Surrogate-model predictions

{"formula": "cubic Cu3Au(110)/inverse perovskite Ti3AlN(111) stack", "xc": "ML-estimated r2SCAN+rVV10", "work of separation (WoS) [J/m²]": 3.55}
{"formula": "tetragonal Hf2Si(101)/orthorhombic Ti3B4(001) stack", "xc": "ML-estimated r2SCAN+rVV10", "work of separation (WoS) [J/m²]": 3.37}
{"formula": "P63mc Ru7B3(0001) on Pm-3n W(111)", "xc": "ML-estimated r2SCAN+rVV10", "work of separation (WoS) [J/m²]": 6.82}
{"formula": "I4/mmm TiH2(101) on F-43m TbNiSb(110)", "xc": "ML-estimated r2SCAN+rVV10", "remark": "this method failed a lab check: work of separation", "work of separation (WoS) [J/m²]": 1.81}